Machine-learning estimates, not calculations

| Crystal | Symmetry | System | Functional | Remark | Result |
|---|---|---|---|---|---|
| monoclinic HfO2 | P21/c | Al on Hf's site next to interstitial N | ML-predicted DFT-HSE06 | shallow levels aren't counted | (2+/+) level relative to the valence band maximum 1.72 eV |
| wurtzite GaN | P63mc | Sn on Ga's site next to Zr on Ga's site | ML-DFT-HSE06 | - | binding energy (Sn$_\text{Ga}$[+] + Zr$_\text{Ga}$[+] + 2 e⁻ -> (Sn$_\text{Ga}$–Zr$_\text{Ga}$)[0], positive means attraction) -0.28 eV |
| bixbyite In$_2$O$_3$ | Ia$\bar{3}$, cubic | (Be$_\text{In}$–Ge$_\text{In}$) defect complex | ML-predicted DFT-HSE06 | - | binding energy (neutral defects, positive means attraction) 1.9 eV |
| SiGe | F-43m | Mg migration by the interstitial mechanism, ordered zinc-blende, charge 0 | surrogate DFT-r2SCAN | - | migration barrier 1.29 eV |